Machine-learning estimates, not calculations

## RbLaO₂(0001) on top of Cs₂HgO₂(110)
ML-r2SCAN+rVV10 results
work of separation: 0.26 J/m²

## Pd₂Ge(101̄0) on top of tetragonal ZrO₂(100)
ML-r2SCAN+rVV10 results
remark: this method failed a lab check: work of separation
work of separation: 1.21 J/m²